Estimates, from a fitted model

Columns: ML-estimated band gap [eV]; ML-estimated heat of formation [eV/atom]; ML-estimated shear modulus [GPa]
BaYSi4N6.79O0.21 = 4.85, -1.54, 110
orthorhombic Cd2InLi0.8Rb0.2S4 [Pmn2_1] = 2.80, -0.93, 16
In0.03Ga0.97Se = 2.06, -0.85, 19
CaZrO0.43S2.57 = 2.38, -2.27, 40
Be3Al0.15N1.85 = 4.00, -1.22, 140
KMn3(PO6)2 = 1.86, -2.18, 39
Ba2 Na1 Nb3 O10 = 3.37, -3.03, 61
RbK2P = 1.12, -0.38, 7.8